Output of a DFT surrogate for materials that may not exist:

Calculations on monoclinic LuMgNiPt (space group Cm) with ML-r2SCAN yield an interband part of Im ε(ω) at a photon energy of 1 eV of 35.0.
With ML-r2SCAN, we obtain for orthorhombic B$_6$Ta$_2$V$_3$ (space group Cmmm) an interband part of Im ε(ω) at a photon energy of 1 eV of 37.7.
Calculations on tetragonal Ga$_2$MnRh (space group P4/mmm) with ML-r2SCAN yield an interband part of Im ε(ω) at a photon energy of 1 eV of 25.1.
With ML-r2SCAN, we obtain for Ba4Pt3Cu (space group Pmm2) an interband part of Im ε(ω) at a photon energy of 1 eV of 10.4.
With ML-r2SCAN, we obtain for tetragonal PRh$_5$Zr (space group P4/mmm) an interband part of Im ε(ω) at a photon energy of 1 eV of 37.9.
With ML-r2SCAN, we obtain for orthorhombic ordered Hf$_2$Zr$_{0.5}$Ti$_{0.5}$Rh (space group Pmma) an interband part of Im ε(ω) at a photon energy of 1 eV of 44.7.
Calculations on hexagonal B$_4$N$_{13}$W$_6$ (space group P-6) with ML-r2SCAN yield an interband part of Im ε(ω) at a photon energy of 1 eV of 1.33.
With ML-r2SCAN, we obtain for CsKRb2Zn2Cl3F6 (space group Amm2) an interband part of Im ε(ω) at a photon energy of 1 eV of 0.421.
Calculations on LaYMo2Si2N (space group Cm) with ML-r2SCAN yield an interband part of Im ε(ω) at a photon energy of 1 eV of 25.7.
With ML-r2SCAN, we obtain for hexagonal FeHf$_{10}$In$_5$Y$_{20}$ (space group P6$_3$mc) an interband part of Im ε(ω) at a photon energy of 1 eV of 38.7.
Calculations on Y2Ti3TaN6 (space group C2/m) with ML-r2SCAN yield an interband part of Im ε(ω) at a photon energy of 1 eV of 21.5.
Calculations on monoclinic Ir$_5$PtRh$_4$ (space group C2/m) with ML-r2SCAN yield an interband part of Im ε(ω) at a photon energy of 1 eV of 61.
With ML-r2SCAN, we obtain for tetragonal AsAu$_5$Cu (space group P4/mmm) an interband part of Im ε(ω) at a photon energy of 1 eV of 30.6.
Calculations on orthorhombic Al$_4$Co$_2$Ga$_{13}$Hf$_5$ (space group Pmm2) with ML-r2SCAN yield an interband part of Im ε(ω) at a photon energy of 1 eV of 39.8.
With ML-r2SCAN, we obtain for monoclinic Pd$_3$PtSc (space group C2/m) an interband part of Im ε(ω) at a photon energy of 1 eV of 38.2.
With ML-r2SCAN, we obtain for triclinic CrPt$_2$Sr$_2$Zn (space group P-1) an interband part of Im ε(ω) at a photon energy of 1 eV of 24.7.
With ML-r2SCAN, we obtain for rhombohedral Ru$_4$SiV$_3$ (space group R-3m) an interband part of Im ε(ω) at a photon energy of 1 eV of 31.1.
With ML-r2SCAN, we obtain for monoclinic ordered La$_3$Zn$_{3.5}$Hg$_{0.5}$Se (space group P2$_1$) an interband part of Im ε(ω) at a photon energy of 1 eV of 36.2.
Calculations on monoclinic AlMo$_6$Nb$_2$ (space group C2/m) with ML-r2SCAN yield an interband part of Im ε(ω) at a photon energy of 1 eV of 63.
Calculations on tetragonal AcAsCa$_4$GaP$_2$Sn (space group P-42m) with ML-r2SCAN+rVV10 yield an interband part of Im ε(ω) at a photon energy of 1 eV of 5.8.
With ML-r2SCAN, we obtain for tetragonal HfPd$_{12}$Y$_3$ (space group P4/mmm) an interband part of Im ε(ω) at a photon energy of 1 eV of 4.15.
With ML-r2SCAN+rVV10, we obtain for La3Bi2Te (space group P-3m1) an interband part of Im ε(ω) at a photon energy of 1 eV of 1.27.
Calculations on orthorhombic InSnZn (space group Pnma) with ML-r2SCAN yield an interband part of Im ε(ω) at a photon energy of 1 eV of 86.
Calculations on Ca6Cu5Pt (space group Cmmm) with ML-r2SCAN yield an interband part of Im ε(ω) at a photon energy of 1 eV of 8.2.
With ML-r2SCAN, we obtain for Hf2Sc2AlSn2Ru (space group Imma) an interband part of Im ε(ω) at a photon energy of 1 eV of 27.2.
With ML-r2SCAN, we obtain for orthorhombic Au$_3$PdTe$_4$ (space group Pmm2) an interband part of Im ε(ω) at a photon energy of 1 eV of 31.3.
With ML-r2SCAN, we obtain for Ca3Zn4Sn2 (space group C2/m) an interband part of Im ε(ω) at a photon energy of 1 eV of 21.0.
With ML-r2SCAN, we obtain for PrRhGe2 (space group Cmcm) an interband part of Im ε(ω) at a photon energy of 1 eV of 23.0.
With ML-r2SCAN, we obtain for tetragonal CaRhSn$_2$Zn (space group I-4m2) an interband part of Im ε(ω) at a photon energy of 1 eV of 20.1.
Calculations on orthorhombic Al$_3$MoNb$_2$ (space group Imma) with ML-r2SCAN yield an interband part of Im ε(ω) at a photon energy of 1 eV of 39.7.
Calculations on cubic Al$_2$MnSi (space group Fm-3m) with ML-r2SCAN yield an interband part of Im ε(ω) at a photon energy of 1 eV of 21.9.
With ML-r2SCAN, we obtain for tetragonal Ni$_8$Pd (space group I4/mmm) an interband part of Im ε(ω) at a photon energy of 1 eV of 30.7.